Estimates, from a fitted model

# ML-estimated band gap [electronvolts]
SrNdGe2S6 | 2.48
K4CuSb2Br12 | 1.51
KTbZnTe3 | 1.73
Na1.84Li0.16HgZr2S6 | 2.09
Mo0.88W0.12O2 | 1.05
Li0.4Na0.1GePb1.75S4 | 2.06
BaZn0.04Cd1.96P2 | 1.35
tetragonal Cu2CdSn0.7Ge0.3S4 (No. 82) | 1.49
Hg2C2N1.7Cl0.3O | 3.49
I3MnNa | 3.56
orthorhombic EuMgGeSe4 (No. 43) | 2.13
GaBi4S4 | 0.73
TaTl5SnGe2Se10 | 1.27
EuHgGeS4 | 2.35
rhombohedral LiDySe2 (No. 166) | 2.70
NaAs(BiS3)2 | 1.36
Tl3Au3Se14 | 1.17
BaHgGeS4 | 3.12
Tb4GaBiS9 | 2.03
AgNaS | 1.68
W0.05Mo0.95PbO3 | 0.80
Ba3N2 | 0.82
Sc0.9Mg0.1PtSb | 0.63
Bi2V2IO9 | 2.48